This document contains no calculations or measurements, only machine-learned estimates of what each named method would give. Some random noise has been added.

We consider the As-H pair (As(O)–H(O)) in MgO (magnesium oxide) (#225), for which the ML-predicted HSE06 binding energy (positive if they attract) (between neutral defects) is 1.0 eV.
[ML-predicted r2SCAN] The segregation energy (best interface site versus semiconductor bulk, negative values favour pile-up) for substitutional Mg on the Si site at the boundary between Si(111) and a film of Pt$_{2}$Ga$_{3}$ (remark: an idealized interface) is -3.77 eV.
With ML-predicted r2SCAN+rVV10, the interfacial work of separation (both surfaces relaxed, impurity retained by the one that binds it more strongly) for YTaO$_{4}$(010) (M′-fergusonite structure) covered first with 1/2 ML of B and then with Ir(111) (remark: this method failed a lab check: a work of adhesion's change between two substrates) is 2.1 J/m^2.
The ML-predicted r2SCAN data give the work of separation (relaxed separated slabs minus the joined interface, per unit area, with the impurity on its preferred side) for Pd(001) on PdCoO$_{2}$(01$\bar{1}$2) (delafossite structure) with N at 4.4 atoms per nm² between them (remark: not checked against measurements) as 0.99 J/m^2.
According to ML-predicted HSE06, the trap binding energy (last interstitial only, all species neutral, positive if trapped) for the defect in silicon-I made by adding the Zn interstitial to a complex of one vacancy and four S on adjoining lattice sites equals about 1.1 eV.
Going by ML-predicted r2SCAN, the relaxed work of separation (cost per unit area of detaching the film, with the impurity on the more favourable face) for Al$_{3}$Sc(111) on HfC(001) (rock salt structure) with 4.7e14 Zr atoms per square centimetre between them (remark: not checked against measurements) should be 2.6 J/m^2.
If ML-predicted r2SCAN is used for Zr at an interstitial site at an interface site in the HfSi$_{2}$/Ge(001) stack (remark: an idealized interface), the resulting bulk-to-interface segregation energy is -2.6 eV.
The entry for a pair made of a hydrogen-for-germanium substitution and a gold-for-germanium substitution in zinc-blende Si₀.₅Ge₀.₅ (ordered alloy structure) records the ML-predicted HSE06 binding energy of the complex (neutral pair from neutral constituents, isolated defects minus complex) as about 0.9 eV.
Q: What is the ML-predicted r2SCAN+rVV10 impurity-modified work of separation for the Sc(0001)/B-terminated ZrB$_{2}$(0001) (aluminium diboride structure) junction incorporating H at 3/4 monolayer coverage (remark: this method has passed no lab check, and failed one on pairs that react)? A: about 7.1 J/m^2.
With ML-predicted r2SCAN, the segregation energy per dopant atom for the Sc interstitial at an interface site in the Zr/Ge(001) stack (remark: an idealized interface) is -3.44 eV.
Within ML-predicted HSE06, the E_bind (neutral pair from neutral constituents, energy released on pairing) for a B_i-Au_Si pair in zinc-blende Si0.5Ge0.5 (an ordered alloy) comes to 2.4 eV.
Within the ML-predicted r2SCAN approximation, the segregation energy (minimum dopant energy over interface sites minus its energy within the semiconductor) for an extra H atom between lattice sites at the interface of HfRh (relaxed from COD 1522742) on Si(001) (remark: an idealized interface) takes the value about -1.4 eV.
This section concerns the B interstitial at an interface site in the Gd$_{3}$Si$_{5}$/SiGe(110) stack (remark: an idealized interface), whose bulk-to-interface transfer energy (dopant energy at the best interface site minus that in the semiconductor) in ML-predicted r2SCAN is -4.3 eV.
Our ML-predicted HSE06 estimate of the binding energy of the complex (energy released on pairing) for neutral pair from neutral constituents for a complex of a C dopant on a S site and a Hf dopant on a Zn site in cubic ZnS is 4.9 eV.
